Estimates, from a fitted model

# ML-estimated volume per atom [Å³]; ML-estimated melting temperature [K]; ML-estimated formation enthalpy [eV atom⁻¹]
SbSeF: 22.5 710 -1.14
K2Te7S22: 27.2 590 -0.17
EuZn4Se4Te: 25.0 1500 -1.07
Y2Pt5O5: 13.81 1800 -1.67
CrAgF6: 13.50 540 -2.04
Rb2Eu4Ge6Te7Se5: 30.8 1000 -0.98
Ag2SnH2Br4O: 22.3 520 -0.69
Ba3MoAs3: 31.3 1600 -1.02
LaAs3S9: 24.8 810 -0.55
Na8ZrW6O24: 14.52 1200 -2.39
NaH3C6NF5: 11.25 460 -0.93
GeAlFe: 14.08 1200 -0.22
CoSb12Os4 (space group Im-3): 22.1 1400 -0.13
H2Ga6BrCl3 (space group Pc, no. 7): 22.4 490 -0.67
LiGaF4: 10.82 950 -3.07
Mg2Er2O5: 11.79 2300 -3.55